Machine-learning estimates for materials that may not exist

1. NdScO3(100) (Pnma)/ZrMo2O8(001) (C2/c) interface: ML-r2SCAN+rVV10 with HSE06 band edges (remark: 4f levels left out) valence offset (film less substrate) 0.9 eV
2. a-Al0.5Sr0.38Ti0.12OxNy (N/(N+O) = 0.3): ML-r2SCAN (remark: a learned potential made the glass) formation energy -2.6 eV/atom